Estimates from a network trained on simulations (not simulated directly).

Crystal  Space group  Method  Result
KCuCO3  Cmce, orthorhombic  ML-r2SCAN+U and HSE06  high-frequency dielectric constant ε∞ 2.70
Nd15CdGaS31  R3, rhombohedral  ML-r2SCAN  ε_elec from r2SCAN 7.52
NiAuF5  P-1, triclinic  ML-HSE06  high-frequency dielectric constant ε∞ 2.76
Ti10In6Bi4O35  P-1, triclinic  ML-PBE0  high-frequency dielectric constant ε∞ 5.17